Calculated results with some random noise added

| crystal | space group | system | theory | remark | result |
|---|---|---|---|---|---|
| SiC | F-43m | Mn migration by the interstitial mechanism, 3C, charge +1 | approximate r²SCAN | At the highest saddle the closed shell isn't the lowest electronic state; If the spin changes on the way, to 4 unpaired electrons, the barrier in r2SCAN could be as low as 2.45 eV; If the spin changes on the way, to 4 unpaired electrons, the barrier in HSE06 could be as low as 2.24 eV; If the spin changes on the way, to 2 unpaired electrons, the barrier in r2SCAN in the smaller cell could be as low as 3.25 eV | migration barrier for 3D diffusion 4.07 eV |
| hexagonal La₂O₃ | No. 164 | Mnᵢ diffusion, doubly positive, unpaired electrons: 5 | approximate HSE | The lowest form's or the saddle's largest moves, in the smaller cell and then in HSE06, add up to over 0.8 Å, so HSE06's value is less sure | migration barrier in the (0 0 1) plane 0.49 eV |
| YOF | R-3m | Ni migration by the interstitial mechanism, rhombohedral, charge 0 | approximate r²SCAN | - | migration barrier in the (0 0 1) plane 0.72 eV |
| zircon-type O₄SiZr | No. 141 | Naᵢ diffusion, singly positive | approximate r²SCAN | - | migration energy along [0 0 1] 0.47 eV |
| SeZn | - | Crᵢ diffusion, singly positive, unpaired electrons: 5 | approximate r²SCAN | - | migration barrier for 3D diffusion 0.14 eV |
| wurtzite BeO | No. 186 | Znᵢ diffusion, doubly positive | approximate r²SCAN | - | migration barrier in the (0 0 1) plane 0.95 eV |
| orthorhombic F₃Y | No. 62 | Sᵢ diffusion, doubly positive | approximate HSE | - | migration energy along [0 1 0] 1.29 eV |
| polar orthorhombic HfO₂ | No. 29 | Pdᵢ diffusion, net charge 0 | approximate r²SCAN | - | migration energy along [0 0 1] 1.44 eV |
| AlN | - | Feᵢ diffusion, net charge 0, unpaired electrons: 2 | approximate HSE | 2 of the search's elastic bands or relaxations gave no result, which could hide a lower path | migration barrier in the (0 0 1) plane 0.82 eV |
| β-Ga₂O₃ | No. 12 | Sᵢ diffusion, doubly positive | approximate HSE | - | migration energy along [0 1 0] 0.69 eV |
| garnet Al₅O₁₂Y₃ | No. 230 | Heᵢ diffusion, net charge 0 | approximate r²SCAN | - | migration energy along [1 -1 1] 1.79 eV |
| diamond-cubic C | No. 227 | Mgᵢ diffusion, doubly positive | approximate HSE | - | migration barrier for 3D diffusion 2.42 eV |
| InGaAs2 | P-4m2 | Be migration by the interstitial mechanism, ordered zinc-blende, charge +2 | approximate HSE | - | migration barrier in the (0 0 1) plane 0.64 eV |
| corundum Al₂O₃ | No. 167 | Cᵢ diffusion, net charge +4 | approximate HSE | r2SCAN's barrier changed by +0.65 eV from the smaller supercell to the larger, so it may not be converged in the cell's size | migration barrier for 3D diffusion 4.22 eV |
| bixbyite O₃Y₂ | No. 206 | Asᵢ diffusion, triply positive | approximate r²SCAN | - | migration barrier for 3D diffusion 1.72 eV |
| fluorite-type CoSi₂ | No. 225 | Oᵢ diffusion | approximate r²SCAN | - | migration barrier for 3D diffusion 1.18 eV |